Surrogate-model predictions for known or invented materials (not first-principles results)

According to ML-r2SCAN, the amorphous ZrO<sub>2</sub>–WLu<sub>3</sub> interface (remark: a learned potential made the glass; this method failed a lab check) has an effective work function of 3.57 eV.
At the ML-r2SCAN+rVV10 level, amorphous Ge<sub>0.55</sub>Te<sub>0.24</sub>Se<sub>0.21</sub> (remark: a learned potential made the glass) shows a density of 5.20 g/cm³.
At the ML-PBEsol level, GdMg2 (space group Fd-3m) shows a resistivity at 300 K of 51 μΩ cm.
According to ML-r2SCAN with HSE06 band edges, an ErS/Ge(110) stack (remark: this method failed a lab check; 4f levels left out) has an electron barrier of 0.77 eV.
At the ML-r2SCAN level, amorphous SiLaO<sub>x</sub>N<sub>y</sub> (Si:La = 90:10, O:N = 82:18) (remark: a learned potential made the glass) shows a formation energy of -2.59 eV/atom.
According to ML-r2SCAN, an amorphous SiO<sub>2</sub>/HfO<sub>2</sub> gate stack with 75% Ta–25% Tm oxide dipole layer (remark: a learned potential made the glass; this method failed a lab check; the HfO2 is largely crystalline) has a threshold shift of -0.092 V.
At the ML-r2SCAN with HSE06 band edges level, substitutional Zr on the Sc site (ZrSc) in LaScO<sub>3</sub> (lanthanum scandate) (space group Pnma, no. 62) (under the most favorable growth conditions for the defect) (remark: further charges may be stable) shows a formation energy with Fermi level in mid gap of -1.48 eV.
According to ML-r2SCAN on a learned potential's paths, Ra vacancy (V<sub>Ra</sub>) diffusion in Ga<sub>3</sub>Al<sub>3</sub>Ra<sub>2</sub>Ba<sub>2</sub>O<sub>13</sub> (space group C2/c, no. 15) (ion charge: 2, path: the easiest) has a migration barrier of 1.93 eV.
At the ML-r2SCAN level, the amorphous SiO<sub>2</sub>–Sc<sub>3</sub>Al interface (remark: a learned potential made the glass) shows a unrelaxed work of separation of 3.43 J/m².
According to ML-r2SCAN+rVV10, amorphous Al<sub>0.45</sub>Si<sub>0.34</sub>Zr<sub>0.21</sub>O<sub>1.775</sub> (remark: a learned potential made the glass) has a density of 3.34 g/cm³.
At the ML-r2SCAN level, amorphous Ba<sub>0.19</sub>N<sub>0.81</sub> (remark: a learned potential made the glass; the modulus is about 15% above a fully relaxed glass's) shows a Young's modulus of 35.3 GPa.
At the ML-r2SCAN level, a solid solution of osmium in nickel at a temperature of 650 K shows a free energy of segregation to grain boundaries of -0.15 eV.
According to ML-r2SCAN+rVV10 with HSE06 band edges, the tetragonal WB(001)/orthorhombic Sc<sub>2</sub>Se<sub>3</sub>(001) contact (remark: this method failed a lab check) has an electron barrier of 0.27 eV.
According to ML-HSE06, substitutional vanadium on the W site in WZnCu<sub>2</sub>S<sub>4</sub> (space group Pc, no. 7) (remark: further charges may be stable) has a transition level above valence band (+1/0) of 0.01 eV.
At the ML-r2SCAN+rVV10 level, two-layer TaCoTe<sub>2</sub> (remark: this method failed a lab check) shows a work of separation of 0.372 J/m².
At the ML-r2SCAN, quasi-harmonic to first order level, Rh<sub>2</sub>Pt<sub>2</sub>RuIr<sub>4</sub> (space group R-3m, no. 166) shows a mean linear thermal expansion at 300 K by r2SCAN of 7.5 10⁻⁶/K.
According to ML-r2SCAN, the amorphous ZrO<sub>2</sub>–Ca<sub>3</sub>Sr interface (remark: a learned potential made the glass) has a unrelaxed work of separation of 3.30 J/m².
At the ML-r2SCAN+rVV10 level, the La<sub>2</sub>PH<sub>2</sub>I (01-16) surface (space group P-3m1, no. 164) shows a surface energy of 0.75 J/m2.
At the ML-r2SCAN level, amorphous Si24Ge22Sb15Se39 (remark: a learned potential made the glass) shows a static dielectric constant of 14.4.
According to ML-r2SCAN+rVV10 with HSE06 band edges, Fm-3m ScAs(100) on P-3m1 BaMg2Sb2(0001) (remark: this method failed a lab check) has an electron barrier of 0.82 eV.
According to ML-r2SCAN+rVV10, hexagonal HfB<sub>2</sub>(11-20)/tetragonal LuVO<sub>4</sub>(100) (remark: this method failed a lab check) has a work of separation of 1.91 J/m².
At the ML-r2SCAN+rVV10 level, amorphous Hf<sub>0.29</sub>As<sub>0.33</sub>Se<sub>0.38</sub> (remark: a learned potential made the glass) shows a formation energy of -0.94 eV/atom.
At the ML-r2SCAN level, LiFePdRu4Rh (space group P-3m1) shows a bulk modulus of 203 GPa.
According to ML-r2SCAN, amorphous Si<sub>0.55</sub>La<sub>0.32</sub>Ti<sub>0.13</sub>O<sub>1.84</sub> (remark: a learned potential made the glass) has a formation energy of -3.23 eV/atom.